Surrogate-model predictions

With estimated hybrid DFT (HSE06), we obtain for Be on C's site next to In on Si's site in 3C-SiC (space group F-43m) (remark: shallow levels aren't counted) a (1-/2-) thermodynamic transition level above the valence band edge of 1.91 eV.
Calculations on Be on Al's site next to C on Al's site in α-Al2O3 (space group R-3c) with ML-estimated hybrid DFT (HSE06) (remark: shallow levels aren't counted) yield a (5-/6-) thermodynamic transition level above the valence band edge of 7.82 eV.
With ML-hybrid DFT (HSE06), we obtain for La on Zr's site next to Mn on Zr's site in HfZrO4 (space group Pc) (an ordered alloy) (remark: shallow levels aren't counted) a (3-/4-) thermodynamic transition level above the valence band edge of 4.77 eV.
Calculations on a complex of an interstitial N atom and an interstitial Ni atom in monoclinic HfO2 with ML-hybrid DFT (HSE06) (remark: shallow levels aren't counted) yield a (0/1-) thermodynamic transition level above the valence band edge of 3.36 eV.
Calculations on a complex of a N vacancy defect and an interstitial vanadium atom in GaN with ML-estimated hybrid DFT (HSE06) (remark: shallow levels aren't counted) yield a (1+/0) thermodynamic transition level above the valence band edge of 2.56 eV.
Calculations on a complex of N-site Se and a native N interstitial in AlN with ML-predicted hybrid DFT (HSE06) (remark: shallow levels aren't counted) yield a (3+/2+) thermodynamic transition level above the valence band edge of 0.3 eV.
Calculations on a complex of an interstitial Cu atom and an interstitial Na atom in α-quartz SiO2 with estimated hybrid DFT (HSE06) (remark: shallow levels aren't counted) yield a (0/2-) thermodynamic transition level above the valence band edge of 7.69 eV.
Calculations on a complex of Ga-site Ca and Ga-site Mo in monoclinic Ga2O3 with surrogate hybrid DFT (HSE06) (remark: shallow levels aren't counted) yield a (1+/0) thermodynamic transition level above the valence band edge of 2.44 eV.